Crystal, Symmetry, Functional, Hole effective mass mp* [m0]
Sr₂As₂Se₆, P2₁/c, ML-r2SCAN+rVV10, 1.8
AlCd₂P₇O, Pbam, ML-r2SCAN meta-GGA, 0.7
MgMnSe2, Pna21, ML-r2SCAN+rVV10, 2.2
K₂AsS₂, Pnma, ML-r2SCAN+rVV10, 2.6
RbLi₃FeH₆, R3̄m, ML-r2SCAN meta-GGA, 26
NaC₄N₃, P1̄, ML-r2SCAN meta-GGA, 9
KGdSiGeO₆, C2/c, ML-r2SCAN meta-GGA, 6
Na2BeTiO4, P21/c, ML-r2SCAN meta-GGA, 6
La₃Ga₂TiO₉, C2/m, ML-r2SCAN+U, 10
Ra₆Lu₂W₃O₁₈, R3̄m, ML-r2SCAN meta-GGA, 4
KCdScBr₆, P3̄1c, ML-r2SCAN+rVV10, 6
S₃₀H₃₂Ru₂O₈, P1̄, ML-r2SCAN+rVV10, 12
ThMo₆Te₈, R3̄, ML-r2SCAN meta-GGA, 1.1
CsK₂MgF₅, Immm, ML-r2SCAN meta-GGA, 9
RbGe3NbO9, P-6c2, ML-r2SCAN meta-GGA, 4
BaCaMgBeW₄O₁₆, P1, ML-r2SCAN meta-GGA, 7